# A fitted model's guesses for possibly hypothetical materials

La₆N₅ (space group C2/m), (010) slab
functional: ML-RPBE
RPBE ΔE_ads(*C): 2.29 eV

CeUO5 (space group C2/c), (001) surface
functional: ML-BEEF-vdW, on RPBE's structures
BEEF-vdW hydrogen adsorption energy E_ads: -0.75 eV

Ta₅Si₂Sn (space group Fmmm), (001) slab
functional: ML-RPBE
RPBE ΔE_ads(*H): -0.89 eV

Ag₂FeInS₂O₂ (space group P1̄), (011̄) slab
functional: an ML model of the study of adsorption in HSE06 (starting from r2SCAN's structures)
energy of adsorption of CO from the Heyd–Scuseria–Ernzerhof (HSE06) functional: -0.35 eV

Ag₅TaTe₂ (space group I4/mmm), (103) slab
functional: ML-RPBE
RPBE ΔE_ads(*H): -0.12 eV

UCu₃Te₄ (space group P4̄3m), (111) slab
functional: an ML model of the study of adsorption in HSE06 (starting from r2SCAN's structures)
carbon adsorption energy calculated with the HSE06 hybrid functional: 4.02 eV

Pd₆HfSc (space group P4/mmm), (100) slab
functional: ML-BEEF-vdW, on RPBE's structures
E_ads of OH (BEEF-vdW): -1.30 eV

CoCu₂O₄ (space group Cmce), (001) slab
functional: ML-r²SCAN
adsorption energy E_ads of H at the r2SCAN level: -1.93 eV

YMnCoSiGe (space group Pm), (100) surface
functional: ML-RPBE
RPBE ΔE_ads(*N): -0.89 eV

Be₄ZnTe₅ (space group Cmc2₁), (110) slab
functional: ML-RPBE
RPBE ΔE_ads(*H): 1.34 eV

Pd5AlSn3In (space group P4/mmm), (115) surface
functional: ML-r²SCAN
adsorption energy E_ads of H at the r2SCAN level: -0.21 eV

ZrPdGe (space group Pnma), (210) surface
functional: an ML model of the study of adsorption in HSE06+D4 (starting from r2SCAN's structures)
Cl adsorption energy (HSE06+D4): -1.97 eV